| formula | symmetry | system | method | remark | result |
|---|---|---|---|---|---|
| amorphous Co57Mg43 oxide | - | - | ML-r2SCAN | a learned potential made the glass | static dielectric constant 12.2 |
| Ag1 La1 Mg2(310) slab | No. 63 | - | ML-r2SCAN | - | surface energy 0.91 J/m² |
| Cu1 Mg5 O6 | No. 12 | at 300 K | ML-r²SCAN+U | - | isotopically pure lattice thermal conductivity 15.5 W/(m K) |
| RuSi (ruthenium monosilicide) | No. 198 | Se_Si | ML-r²SCAN with HSE06 band edges | further charges may be stable | transition level above valence band (0/-1) 0.76 eV |
| In₀.₃₇₅Ga₀.₆₂₅As₀.₃₇₅Sb₀.₆₂₅/GaSb, (001) orientation, at the in-plane lattice constant of Hg₀.₆₈₇₅Cd₀.₃₁₂₅Se | - | - | ML-HSE06 with spin–orbit coupling | this method failed a lab check | electron barrier from the first layer into the second 0.43 eV |
| Fe2 O16 Pt1 S4(100) slab | No. 2 | from the bulk band edges | ML-r²SCAN+rVV10 | - | ionization energy 7.69 eV |
| GaSb (gallium antimonide) | No. 216 | Mg_Ga | an ML model of the study of a defect (r²SCAN, against HSE06's band edges) | further charges may be stable | defect's formation energy in mid-gap, under the growth that favours it 0.32 eV |
| HfZrSi4N8 | Immm | - | ML-r2SCAN | - | estimated band gap 1.39 eV |
| a-Hf₀.₇₅Al₀.₂Zr₀.₀₅O₀.₇₆N₀.₇₆ | - | - | ML-r²SCAN+rVV10 | a learned potential made the glass | Young's modulus 166 GPa |
| V (110) in contact with Bi₂O₃ (010) (bismite structure) | - | - | ML-r²SCAN+rVV10 with HSE06 band edges | - | electron barrier 0.94 eV |
| ML SnO/Sb (0001) interface | - | - | ML-r²SCAN+rVV10 with HSE06 band edges | this method failed a lab check | electron barrier 1.86 eV |
| Rb1 S4 Tl1 | No. 1 | - | ML-r²SCAN+rVV10 | - | formation energy -0.53 eV per atom |
| Ca1 S3 Sn2 | No. 63 | - | ML-r2SCAN | without LO-TO splitting | highest zone-center phonon 289 cm⁻¹ |
| Os2 S6 Y1 | No. 12 | - | ML-r²SCAN+rVV10 | - | plasma frequency 1.58 eV |
| ML HfSe₂/Ir (110) interface | - | - | ML-r²SCAN+rVV10 | - | unrelaxed work of separation 1.63 J/m² |
| amorphous Si50La37Sc13 oxynitride with 37% N | - | - | an ML model of a learned potential | - | density 4.51 g/cm³ |
| amorphous Zr32Mn25Bi24La19 oxide | - | - | ML-r²SCAN+rVV10 | a learned potential made the glass | Young's modulus 76 GPa |
| Cu1 Sn1(401̄) slab | No. 12 | - | ML-r²SCAN+rVV10 | - | work function 4.43 eV |
| MgZnSe2 | P-4m2 | (210) surface | ML-r2SCAN | - | surface energy 0.58 J/m² |
| a-TeO₂–Nb₂O₅–ZrO₂ (89.2 mol% TeO₂, 7.5 mol% Nb₂O₅, 3.2 mol% ZrO₂) | - | - | ML-r²SCAN+rVV10 | a learned potential made the glass | density 5.43 g/cm³ |
| C₄H₁₀N₄O₂ | No. 2 | - | ML-r²SCAN+rVV10 | - | shear modulus 8.2 GPa |
| TiGe₂ in contact with AlGaN₂ (0001̄) | - | - | ML-r²SCAN with HSE06 band edges | this method failed a lab check | electron barrier 1.71 eV |
| Ba1 K2 O2 | No. 141 | - | ML-HSE06 | - | electronic permittivity 3.03 |
| Hf2 S6 Zr1 | No. 12 | - | ML-r²SCAN+rVV10 | - | electron effective mass 0.63 electron masses |